* amorphous Si–Y–Zn–O (23.4 at.% Si, 9 at.% Y, 3.6 at.% Zn and 64 at.% O): ML-r²SCAN+rVV10 (remark: a learned potential made the glass) energy of formation ΔE_f -3.1 eV/atom
* AuTa4P3 (P2/m): ML-r²SCAN+rVV10 estimated band-gap energy 0.0 eV
* Nb2ZnCo6CuAs5 (I4/mmm): ML-r2SCAN bulk modulus B 157 GPa
* MgVF5 (P-1): ML-r²SCAN+U (remark: without LO-TO splitting) highest Γ-point phonon frequency 642 cm⁻¹
* Rh8Sn (R-3), (0001) surface: ML-r2SCAN surface energy σ 1.9 J m-2
* Y7Ho7Cu3Pt3 (Fmmm): ML-r2SCAN bulk modulus B 62 GPa
* amorphous Hf57Si43 at 3.486 g/cm³: ML-r2SCAN (remark: a learned potential made the glass) dielectric constant κ (static) 17
* NaCuHfS3 (C2/c): ML-HSEsol ε_s 19
* cubic Cu3VS4 (100) contacted by cubic LaRh2 (110): ML-r²SCAN+rVV10 with HSE06 band edges (remark: this method failed a lab check) electron Schottky barrier 0.6 eV
* amorphous zirconia covered by crystalline Mo3Sc, with 4.5 O/nm² at the interface: ML-r2SCAN (remark: a learned potential made the glass) unrelaxed work of separation 3.8 J m-2
* (031)-oriented La5Ga2 surface (Ibam): ML-RPBE ΔE_N (RPBE) -2.4 eV
* cubic indium phosphide (100) contacted by B1 lanthanum bismuthide (100): ML-r²SCAN+rVV10 with HSE06 band edges (remark: this method failed a lab check) electron Schottky barrier 0.6 eV
* a-SiO2/a-HfO2 heterostructure with a ternary oxide interlayer of 75 cation% Dy and 25 cation% Sr: ML-r2SCAN (remark: a learned potential made the glass; this method failed a lab check; the HfO2 is largely crystalline) threshold voltage shift ΔV_th -0.62 V
* Ag3BiFe2O6 (C2/m), neutral O vacancy (V(O)), O-rich: ML-r2SCAN energy of formation 2.8 eV
* Ti6Hf3O2 (C2/m), O migration by the interstitial mechanism, path: the easiest: ML-r²SCAN on a learned potential's paths E_mig 2.0 eV
* KNb0.75Ta0.25O3/sodium antimonate interface on KTaO3(001): an ML model of a dielectric-dependent hybrid with spin–orbit coupling (remark: this method failed a lab check) ΔE_c (second layer relative to the first layer) -0.8 eV